Estimates, from a fitted model

For each compound: ML-estimated mean atomic volume [Å^3]; ML-estimated formation enthalpy [eV/atom]
Cu2KNp3P4S16, 23.2 -1.0
As2Li4O10U, 12.53 -2.3
Al8Co4U, 14.51 -0.46
MnO7Se2U, 14.44 -1.9
Ba2NpO6Sm, 16.66 -3.5
Am2Cl17MnZr6, 24.3 -2.0
FO6RbSeU, 17.19 -2.3
As3K5Se12Th, 31.0 -0.9